{"formula": "Zr2Ir3In2", "sg": "I4/mmm", "xc": "ML-DFT (r2SCAN)", "energy of formation [eV per atom]": -0.70}
{"formula": "amorphous Si0.7P0.3O2.15 on monolayer WS2", "xc": "ML-r²SCAN with hybrid band edges", "remark": "a learned potential made the glass; this method failed a lab check", "electron barrier [eV]": 2.67}
{"formula": "Sr3Ti4Si16N28", "sg": "P-43m", "xc": "ML-DFT (PBEsol)", "shear modulus [GPa]": 105}
{"formula": "W-doped Pt at 600 K", "xc": "ML-DFT (r2SCAN)", "free energy of segregation to grain boundaries [eV]": -0.03}
{"formula": "film of ErAu2 on ZnO(10-10)", "xc": "ML-r²SCAN with HSE06 band edges", "remark": "this method failed a lab check; 4f levels left out", "electron barrier [eV]": -0.37}
{"formula": "GaSb/In0.6875Ga0.3125As on InAs0.9375Sb0.0625(001)", "xc": "ML-HSE06 with spin–orbit coupling", "remark": "this method failed a lab check", "electron barrier from the first layer into the second [eV]": -0.87}
{"formula": "amorphous Al92Se8 oxynitride with 39% N", "xc": "ML-r²SCAN+rVV10", "remark": "a learned potential made the glass", "density [g/cm³]": 3.31}
{"formula": "Sr24CrHf5O36", "sg": "P-3", "xc": "ML-hybrid DFT (HSE06)", "predicted band gap [eV]": 2.81}
{"formula": "(10-14) HgAl2O(GaO3)2 surface", "sg": "R32", "xc": "ML-DFT (r2SCAN)", "ionization potential [eV]": 7.03}
{"formula": "amorphous Si52Nb38Ta10 oxide", "xc": "ML-r²SCAN with HSE06's shift", "remark": "a learned potential made the glass; this method failed a lab check", "predicted Tauc gap [eV]": 4.61}
{"formula": "(101) La2Sn3O9 surface", "sg": "Cm", "xc": "ML-DFT (r2SCAN)", "surface energy [J/m²]": 1.15}
{"formula": "Mg3Cd2Bi4", "sg": "C2/m", "xc": "ML-r²SCAN+rVV10", "bulk modulus [GPa]": 39.4}
{"formula": "CdCl2", "sg": "P42/mnm", "xc": "ML-r²SCAN+rVV10", "remark": "without LO-TO splitting", "top optical phonon [cm⁻¹]": 261}
{"formula": "Pnma LaCrO3(001)/F-43m ErAuSn(110)", "xc": "ML-r²SCAN+rVV10", "remark": "this method failed a lab check", "work of separation [J/m²]": 2.05}
{"formula": "(10-11) CdZr3Se3S4 surface", "sg": "R-3", "xc": "ML-r²SCAN+rVV10", "surface energy [J/m²]": 0.52}
{"formula": "ordered Mg0.25Hg0.25Zn0.5Se", "sg": "C2", "xc": "ML-HSEsol", "static permittivity": 10.4}
{"formula": "C5H5NO3SeZn", "sg": "P21/c", "xc": "ML-r²SCAN+rVV10", "bulk modulus [GPa]": 19.3}
{"formula": "MgNiSn3Pd5Au2S6", "sg": "Pm", "xc": "ML-DFT (r2SCAN)", "predicted band gap [eV]": 0.00}
{"formula": "SrI2·2H2O", "sg": "C2/c", "xc": "ML-hybrid DFT (HSE06)", "electronic permittivity": 3.21}
{"formula": "(0001) Ti2Be3Al surface", "sg": "P63/mmc", "xc": "an ML model of the study of adsorption in HSE06+D4 (starting from r²SCAN's structures)", "adsorption energy of H by HSE06+D4 [eV]": -1.10}
{"formula": "Pm-3m MgPd(110)/C2/m HgCdO2(100)", "xc": "ML-r²SCAN+rVV10", "remark": "this method failed a lab check", "work of separation [J/m²]": 1.87}
{"formula": "NaW2SbO8", "sg": "P1", "xc": "ML-DFT (r2SCAN)", "static permittivity": 18.7}
{"formula": "(100) Mg4BeNb2SiTe9 surface", "sg": "P21", "case": "from the bulk band edges", "xc": "ML-r²SCAN+rVV10", "ionization potential [eV]": 4.69}
{"formula": "a-Se0.62Te0.32Sb0.06", "xc": "ML-r²SCAN+rVV10", "remark": "a learned potential made the glass", "Young's modulus [GPa]": 15.9}
{"formula": "a-HfO2 with a crystalline Mo3YN4 overlayer, with 2 O/nm² at the interface", "xc": "ML-DFT (r2SCAN)", "remark": "a learned potential made the glass", "unrelaxed work of separation [J/m²]": 3.45}
{"formula": "Y8Ti16Br3NO4", "sg": "Imm2", "xc": "ML-DFT (r2SCAN)", "bulk modulus [GPa]": 95}
{"formula": "film of Pm-3m HfRu(100) on Pm-3m CsAu(110)", "xc": "ML-r²SCAN+rVV10 with HSE06 band edges", "remark": "this method failed a lab check", "electron barrier [eV]": -0.02}
{"formula": "a-S0.69Sb0.17Si0.08As0.06", "xc": "ML-r²SCAN+D3", "remark": "a learned potential made the glass", "predicted gap without tail states [eV]": 1.94}
{"formula": "LaScO3/BaTiO3 on BiSc0.75Lu0.25O3(001)", "xc": "an ML model of a dielectric-dependent hybrid with spin–orbit coupling", "remark": "this method failed a lab check", "hole barrier from the first layer into the second [eV]": -0.31}
{"formula": "interface between a-Mg0.8Ca0.2O1.37N0.15 and GaN", "xc": "ML-r²SCAN with hybrid band edges", "remark": "a learned potential made the glass; this method failed a lab check", "electron barrier [eV]": 1.17}
{"formula": "Fd-3m MgCu2(111)/P3221 SiO2(10-10)", "xc": "ML-r²SCAN+rVV10", "remark": "this method failed a lab check", "work of separation [J/m²]": 2.97}
{"formula": "Na2Tl4HgGe3Se8", "sg": "P-1", "xc": "ML-DFT (r2SCAN)", "electronic permittivity by r2SCAN": 8.0}